ML-HSE06 hybrid DFT gives amorphous Ge18Sb8Se50S24 (remark: a learned potential made the glass) a predicted band gap E_g excluding band-tail states of 2.41 eV. ML-HSE06 hybrid DFT predicts that amorphous Si-Sc-La-O (cation ratio Si:Sc:La = 39:34:27) (remark: a learned potential made the glass) has a predicted band gap (tail states included) of 5.62 eV.